Task: estimate the ML-r2SCAN result for Zn2GeO4 (P4122).
Answer: optical permittivity ε_opt 4.0

Q: What does ML-r2SCAN give for Hf₁₅O₃₂V (P1, triclinic)?
A: The optical permittivity ε_opt is 4.8.

Q: What does ML-r2SCAN give for YZnSbO (P4/nmm)?
A: The r2SCAN-calculated ε_inf is 10.

Task: estimate the ML-r2SCAN result for CrFO₃Te (P2₁/c, monoclinic).
Answer: optical permittivity ε_opt 4.3

Task: estimate the ML-r²SCAN+rVV10 and HSE06 result for GdSiTe₃ (R3̄, rhombohedral).
Answer: optical permittivity ε_opt 8

Q: What does ML-r2SCAN give for ordered Al₁.₅In₆.₅Ag₂Se₁₂.₅S₀.₅ (P1, triclinic)?
A: The r2SCAN-calculated ε_inf is 6.7.

Task: estimate the ML-r2SCAN result for PtS₄Sn (P3̄, trigonal).
Answer: optical permittivity ε_opt 9

Task: estimate the ML-r2SCAN result for O₈Pb₃Sr₂ (P1̄, triclinic).
Answer: r2SCAN-calculated ε_inf 4.4

Q: What does ML-HSE06 give for TaO(PO4) (C2/c)?
A: The optical permittivity ε_opt is 3.4.

Q: What does ML-r²SCAN+U and HSE06 give for BaMgMoNi₂O₈Se (Pmc2₁, orthorhombic)?
A: The optical permittivity ε_opt is 3.9.

Q: What does ML-r²SCANh give for Ba₂Te₅ (P2₁2₁2, orthorhombic)?
A: The optical permittivity ε_opt is 11.

Task: estimate the ML-HSE06 result for As₂In₂O₇ (P2₁/c, monoclinic).
Answer: optical permittivity ε_opt 3.4

Task: estimate the ML-r2SCAN result for ordered BaTa₀.₁₂₅Nb₁.₈₇₅O₆ (Cm, monoclinic).
Answer: r2SCAN-calculated ε_inf 4.7

Q: What does ML-HSE06 give for O₂SeY₂ (I4/mmm, tetragonal)?
A: The optical permittivity ε_opt is 5.3.

Q: What does ML-HSE06 give for Ag₃Ba₃La₃S₂SeTe₆ (I4mm, tetragonal)?
A: The optical permittivity ε_opt is 7.3.

Q: What does ML-HSE06 give for ordered scheelite-type Bi₃FeMo₂O₁₂?
A: The optical permittivity ε_opt is 5.1.

Task: estimate the ML-HSE06 result for HfO₆V₂ (P4₂/mnm, tetragonal).
Answer: optical permittivity ε_opt 6.0

Q: What does ML-r²SCAN+U and HSE06 give for Fe₄LaMn₃O₁₂ (Im3̄, cubic)?
A: The optical permittivity ε_opt is 6.0.

Q: What does ML-HSE06 give for Cr2(SO4)3 (C2/m)?
A: The optical permittivity ε_opt is 2.9.

Q: What does ML-r2SCAN give for Sn2H3I (P-3m1)?
A: The optical permittivity ε_opt is 8.

Task: estimate the ML-HSE06 result for Bi₇F₁₁O₅ (C2, monoclinic).
Answer: optical permittivity ε_opt 3.8

Q: What does ML-HSE06 give for Ag₂Al₅Li₃S₁₀ (I4̄, tetragonal)?
A: The optical permittivity ε_opt is 4.3.

Q: What does ML-r2SCAN give for Ca4Y2ZnO8 (Pm)?
A: The r2SCAN-calculated ε_inf is 3.7.

Q: What does ML-HSE06 give for Ba₄O₇Sc₂ (P2₁/c, monoclinic)?
A: The optical permittivity ε_opt is 3.5.